Surrogate-model predictions

- Sn-ended 211 MAX-structured Ti2SnC(0001) covered by CuZn(110): ML-r2SCAN+rVV10 (remark: this method has passed no lab check, and failed one on pairs that react) work of separation 1.94 J/m2
- cubic TmTl(110) grown on trigonal Sm2O2S(01-11): ML-r2SCAN+rVV10 (remark: this method failed a lab check: work of separation) work of separation 1.62 J/m2